Throughout this document, values are a machine-learned model's estimates of what the named functional would produce, not calculations or measurements. Some random noise has been added.

The value we adopt for the ML-predicted r2SCAN meta-GGA relaxed work of separation (impurity left on the energetically preferred surface) of a film of Pd(001) on CdF$_{2}$(111) with carbon at an areal density of 3.2 nm^-2 at the interface (remark: not checked against measurements) is 0.5 J/m2.
System: a layer of Mo(110) on a substrate of AlPO$_{4}$(10$\bar{1}$2) with an amount of boron equivalent to 3/4 ML sandwiched between them (remark: this method failed a lab check: a work of adhesion's change between two substrates); functional: ML-predicted r2SCAN+rVV10; relaxed work of adhesion: 1.1 J/m2.
Within ML-predicted r2SCAN meta-GGA, the relaxed adhesion energy (work per area to split the interface, minimized over which surface keeps the impurity) for PdCoO$_{2}$(01$\bar{1}$2) coated with Ag(001), with carbon at a dose of 1.3e15 cm^-2 at the boundary (remark: not checked against measurements) comes to about 0.4 J/m2.
The short answer is that the ML-predicted r2SCAN meta-GGA interfacial work of separation (both surfaces relaxed, impurity retained by the one that binds it more strongly) for Ru(0001)/B-ended HfB$_{2}$(0001) with chlorine impurities at 5.0e14 cm⁻² between film and substrate (remark: not checked against measurements) is 0.0 J/m2.
The work of separation (relaxed, with the impurity staying on whichever surface gives the lower energy) obtained with ML-predicted r2SCAN meta-GGA for the Co(0001)/LiF(001) interface with 12.7 atoms of nitrogen per square nanometre (remark: not checked against measurements) is 0.2 J/m2.
The ML-predicted r2SCAN+rVV10 prediction for the relaxed film-substrate work of separation of a layer of Ta(110) on a substrate of Ti$_{2}$N(111) with 7.8e14 atoms/cm² of silicon sandwiched between them (remark: this method has passed no lab check, and failed one on pairs that react) is about 2.8 J/m2.
When an interface holding fluorine at a dose of 1.0e15 cm^-2 between Ba(110) and Sc$_{2}$O$_{3}$(110) (remark: not checked against measurements) is treated with ML-predicted r2SCAN meta-GGA, the impurity-modified work of separation is 1.2 J/m2.
System: Rh(111) bonded to baddeleyite-structured ZrO$_{2}$($\bar{1}$11) with 9.0e14 chlorine atoms per square centimetre in between (remark: not checked against measurements); functional: ML-predicted r2SCAN meta-GGA; relaxed separation work: 0.23 J/m2.
In ML-predicted r2SCAN meta-GGA, the relaxed separation work associated with the Zr(0001)/La$_{2}$O$_{3}$(0001) stack with fluorine at an areal density of 6.5 nm^-2 between the layers (remark: not checked against measurements) is 1.59 J/m2.
Going by ML-predicted r2SCAN meta-GGA, the interfacial work of separation (both surfaces relaxed, impurity retained by the one that binds it more strongly) for the Rh(001)/baddeleyite-structured HfO$_{2}$($\bar{1}$11) stack with a sheet density of 5.7e14 oxygen atoms per cm² between the layers (remark: not checked against measurements) should be 0.96 J/m2.
Within ML-predicted r2SCAN+rVV10, the relaxed film-substrate work of separation for the Ru(0001)/baddeleyite-structured ZrO$_{2}$($\bar{1}$11) junction incorporating 1.4e15 atoms/cm² of oxygen (remark: this method failed a lab check: a work of adhesion's change between two substrates) comes to about 0.7 J/m2.
Using ML-predicted r2SCAN+rVV10, we find that the work of separation for In(101) deposited over an amount of boron equivalent to 0.80 ML on Mo-ended Mo$_{2}$B(001) (remark: this method has passed no lab check, and failed one on pairs that react) is about 1.6 J/m2.
